Surrogate-model predictions

## β-Si3N4 (space group P6_3/m), P_N–Va_Si pair
ML-predicted HSE results
binding energy Eb for P_N^{0} + Va_Si^{0} ⇌ (P_N-Va_Si)^{0} (energy released on pairing): 5.94 eV

## quartz (SiO2) (space group P3_221), Ca_Si–Va_O pair
ML-HSE results
binding energy Eb for Ca_Si^{-2} + Va_O^{0} ⇌ (Ca_Si-Va_O)^{-2} (energy released on pairing): 0.92 eV

## A-La2O3, C_La–N_i pair
ML-estimated HSE results
binding energy Eb for C_La^{+1} + N_i^{-1} ⇌ (C_La-N_i)^{0} (energy released on pairing): 1.51 eV

## ferroelectric orthorhombic HfO2, B_Hf–Va_O pair
ML-estimated HSE results
binding energy Eb for B_Hf^{-3} + Va_O^{-2} ⇌ (B_Hf-Va_O)^{-5} (energy released on pairing): 0.57 eV

## wurtzite GaN (space group P63mc), O on N's site next to Si on N's site
ML-predicted HSE results
binding energy Eb for neutral pair from neutral constituents (energy released on pairing): 2.26 eV

## rutile SnO2 (space group P42/mnm), C on O's site next to F on O's site
ML-estimated HSE results
binding energy Eb for C_O^{+6} + F_O^{+1} ⇌ (C_O-F_O)^{+7} (energy released on pairing): -1.66 eV

## theta-Al2O3, Cu_Al–Hf_Al pair
ML-predicted HSE results
binding energy Eb for Cu_Al^{-2} + Hf_Al^{-1} ⇌ (Cu_Al-Hf_Al)^{-3} (energy released on pairing): -0.2 eV

## diamond cubic Si, F_Si–S_Si pair
ML-HSE results
binding energy Eb for F_Si^{+1} + S_Si^{+1} ⇌ (F_Si-S_Si)^{+2} (energy released on pairing): 2.43 eV

## monoclinic IGZO (space group P2/m), B on the Zn site neighboring Al on the Ga site, modeled as an ordered alloy
ML-predicted HSE results
binding energy Eb for Al_Ga^{0} + B_Zn^{+1} ⇌ (Al_Ga-B_Zn)^{+1} (energy released on pairing): 0.03 eV

## α-quartz GeO2, As_O–Ba_Ge pair
estimated HSE results
binding energy Eb for EF at midgap (energy released on pairing): 3.76 eV

## β-Ga2O3 (space group C2/m), La on Ga's site next to a vacancy of Ga
ML-estimated HSE results
binding energy Eb for La_Ga^{0} + Va_Ga^{-2} ⇌ (La_Ga-Va_Ga)^{-2} (energy released on pairing): 0.81 eV

## BN (space group F-43m), Cu on B's site next to interstitial Mn
ML-estimated HSE results
binding energy Eb for Cu_B^{-1} + Mn_i^{+2} ⇌ (Cu_B-Mn_i)^{+1} (energy released on pairing): 3.3 eV

## Ge-I, F_i–Li_i pair
surrogate HSE results
binding energy Eb for neutral pair from neutral constituents (energy released on pairing): 1.3 eV

## zinc-blende CdTe, F_i–H_i pair
ML-HSE results
binding energy Eb for EF at the VBM (energy released on pairing): 0.31 eV

## wurtzite AlN, Zn_Al–N_i pair
surrogate HSE results
binding energy Eb for Zn_Al^{-1} + N_i^{0} ⇌ (Zn_Al-N_i)^{-1} (energy released on pairing): 0.32 eV

## 2H-WSe2, P_Se–P_Se pair
ML-predicted HSE results
binding energy Eb for neutral pair from neutral constituents (energy released on pairing): 0.46 eV